Calculated results with some random noise added

{"compound": "monoclinic HfO2", "system": "complex of Ta substituting for Hf and a H interstitial", "method": "approximate HSE06", "binding energy (positive if they attract) (Ta_Hf(+1) + H_i(-1) → Ta_Hf–H_i(0)) [eV]": 1.08}
{"compound": "4H-SiC", "system": "As_Si-N_C pair", "method": "approximate HSE06", "charge-conserving binding energy for As_Si(+1) + N_C(+1) + e⁻ → As_Si–N_C(+1) [eV]": 0.3}
{"compound": "α-Al2O3", "space_group": "R-3c", "system": "nearest-neighbour pair of a single C atom replacing O and one Ti atom in place of a host Al atom", "method": "approximate HSE06", "binding energy of the neutral pair [eV]": 2.09}
{"compound": "α-quartz SiO2", "space_group": "P3221", "system": "Mg occupying one Si site and interstitial Cu side by side", "method": "approximate HSE06", "remark": "Mg_Si–Cu_i can rearrange into a lower defect", "complex binding energy, Mg_Si(-2) + Cu_i(+1) → Mg_Si–Cu_i(-1) [eV]": 2.75}
{"compound": "zinc-blende GaAs", "system": "gallium vacancy beside a selenium atom occupying an arsenic site", "method": "approximate HSE06", "remark": "v_Ga can rearrange into a lower defect", "reaction energy gain for Se_As(+1) + v_Ga(-3) → Se_As–v_Ga(-2) [eV]": 1.42}
{"compound": "c-Si", "system": "carbon atom at an interstitial site beside a boron atom occupying a silicon site", "method": "approximate HSE06", "binding energy (positive if they attract) (between neutral defects) [eV]": 2.34}
{"compound": "monoclinic ZrO2", "system": "nearest-neighbour pair of one F atom in an interstitial position and a single C atom replacing O", "method": "approximate HSE06", "remark": "C_O–F_i(0) can rearrange into a lower defect; the host may rearrange around C_O–F_i(0); C_O–F_i can rearrange into a lower defect; the host may rearrange around F_i(0); F_i can rearrange into a lower defect", "binding energy for all-neutral constituents [eV]": 4.07}